Output of a DFT surrogate (not first-principles results):

Calculations on Mn6La4KS15 in P21/c with ML-r2SCAN+U yield a lightness in the CIE L*a*b* color space of 59.8.
Calculations on TcScCe2Sr2Ge8 in P21/c with ML-r2SCAN yield a lightness in the CIE L*a*b* color space of 74.2.
Calculations on CrBi3P6 in P3m1 with ML-r2SCAN yield a lightness in the CIE L*a*b* color space of 74.2.
With ML-r2SCAN, we obtain for Pt9Os2CuZr3Hf5 in P6/mmm a lightness in the CIE L*a*b* color space of 76.9.
With ML-r2SCAN+rVV10, we obtain for La2Te3Bi3 in Pmmm a lightness in the CIE L*a*b* color space of 72.6.
With ML-r2SCAN, we obtain for SnSbIr3PdPt3 in Immm a lightness in the CIE L*a*b* color space of 82.0.
Calculations on BaNi2P2 in I4/mmm with ML-r2SCAN yield a lightness in the CIE L*a*b* color space of 64.9.
With ML-r2SCAN+rVV10, we obtain for Sn4Se9 in P-3m1 a lightness in the CIE L*a*b* color space of 63.6.
Calculations on Ga2Mo3NbAs2 in P3m1 with ML-r2SCAN yield a lightness in the CIE L*a*b* color space of 76.0.
With ML-r2SCAN, we obtain for Ga8Rh3Sc3 in Immm a lightness in the CIE L*a*b* color space of 77.4.
With ML-r2SCAN, we obtain for Ru12Sc2Zr6MgLa3 in P-31m a lightness in the CIE L*a*b* color space of 75.7.
With ML-r2SCAN, we obtain for Ag2Sr2Ge in C2/c a lightness in the CIE L*a*b* color space of 80.0.
Calculations on Ga2Zn4As in R-3m with ML-r2SCAN yield a lightness in the CIE L*a*b* color space of 90.4.
Calculations on Cr3NiZr2Si4 in P-4m2 with ML-r2SCAN yield a lightness in the CIE L*a*b* color space of 76.9.
Calculations on Ag2RbSe2 in P4/mmm with ML-r2SCAN+rVV10 yield a lightness in the CIE L*a*b* color space of 42.4.
Calculations on Ga2Pd2HfMg in P-3m1 with ML-r2SCAN yield a lightness in the CIE L*a*b* color space of 74.1.
Calculations on Sn2InIr7 in I4/mmm with ML-r2SCAN yield a lightness in the CIE L*a*b* color space of 83.3.
With ML-r2SCAN+rVV10, we obtain for Bi2FeAu3 in Cmcm a lightness in the CIE L*a*b* color space of 84.2.
With ML-r2SCAN, we obtain for GaTiTaHf in P-3 a lightness in the CIE L*a*b* color space of 77.8.
Calculations on CZnGe in P63/mmc with ML-r2SCAN yield a lightness in the CIE L*a*b* color space of 71.9.
With ML-r2SCAN, we obtain for NiAl3C in Cmcm a lightness in the CIE L*a*b* color space of 73.6.
With ML-r2SCAN, we obtain for Ga3MnCa2 in Fmmm a lightness in the CIE L*a*b* color space of 80.5.
With ML-r2SCAN+U+rVV10, we obtain for RhMgF2 in P1 a lightness in the CIE L*a*b* color space of 66.7.
Calculations on RuFe2Ca2 in P4/mmm with ML-r2SCAN yield a lightness in the CIE L*a*b* color space of 76.5.
Calculations on Ga5Al2Ag4 in Immm with ML-r2SCAN yield a lightness in the CIE L*a*b* color space of 90.9.
Calculations on InPt6Hf12 in Im-3 with ML-r2SCAN yield a lightness in the CIE L*a*b* color space of 77.8.
Calculations on SrSc2CuAu3 in P3 with ML-r2SCAN yield a lightness in the CIE L*a*b* color space of 77.1.
With ML-r2SCAN, we obtain for PtNi6Fe in P-6m2 a lightness in the CIE L*a*b* color space of 85.8.
With ML-r2SCAN, we obtain for Al8Pd4Mg in I4/mmm a lightness in the CIE L*a*b* color space of 80.8.
With ML-r2SCAN, we obtain for ZrHf2C2 in C2/m a lightness in the CIE L*a*b* color space of 70.5.
With ML-r2SCAN, we obtain for In2SnTi3 in P4/mmm a lightness in the CIE L*a*b* color space of 74.8.
With ML-r2SCAN+rVV10, we obtain for Y8SiS4 in I4/m a lightness in the CIE L*a*b* color space of 69.1.